Neither calculated nor measured, every value below is a machine-learned model's estimate of what the named method would find. Some random noise has been added.

Going by ML-estimated DFT (r2SCAN), the interfacial segregation energy (energy at the preferred interface site, taking the semiconductor interior as zero) for substitutional Se on the Ge site at the boundary between Ge(110) and a film of CaGe (remark: an idealized interface) should be about -2.3 eV.
The entry for one Pt atom in an interstitial position at the buried interface of GdSi2-covered Si(001) (remark: an idealized interface) records the ML-estimated DFT (r2SCAN) solute segregation energy (energy with the dopant at its preferred interface site less that with it in the semiconductor) as -3.1 eV.
With the ML-estimated DFT (r2SCAN) functional, the bulk-to-interface transfer energy (dopant energy at the best interface site minus that in the semiconductor) for an interstitial C atom at the buried interface of TiAl3-covered Ge(111) (remark: an idealized interface) works out to -2.7 eV.
The ML-estimated DFT (r2SCAN) segregation energy (final minus initial energy as the dopant leaves the semiconductor interior for the best interface site) for an interface between Mo3Si and SiGe(110) containing an extra Pt atom between lattice sites (remark: an idealized interface) is -2.3 eV.
Checked the ML-estimated DFT (r2SCAN) solute segregation energy (energy with the dopant at its preferred interface site less that with it in the semiconductor) for Mg at a site normally held by Si sitting between the RhSi film and the Si(110) surface (remark: an idealized interface) and got -2.57 eV.
Within the ML-estimated DFT (r2SCAN) approximation, the bulk-to-interface transfer energy (dopant energy at the best interface site minus that in the semiconductor) for interstitial C at the interface that Si(001) forms with Ir (remark: an idealized interface) takes the value -2.6 eV.
Q: What is the ML-estimated DFT (r2SCAN) interface segregation energy for Be occupying one Ge site at the junction of PtGe2 and Ge(111) (remark: an idealized interface)? A: -1.04 eV.
We consider the TaCr2 (relaxed from COD 1527318)/Si(111) heterointerface hosting C at an interstitial site (remark: an idealized interface), for which the ML-estimated DFT (r2SCAN) best-site segregation energy is -2.8 eV.
